Predictions of a model fitted to DFT for real and hypothetical materials (not calculations).

At the ML-r2SCAN+rVV10 with HSE06 band edges level, the NaInS2(10-14)/BiGaO3(001) heterointerface, lattice match 2 shows a CBM of the film relative to the substrate of 0.37 eV.
According to ML-r2SCAN+rVV10 with HSE06 band edges, the KCl(100)/AgAlTe2(001) heterointerface has a CBM of the film relative to the substrate of 3.26 eV.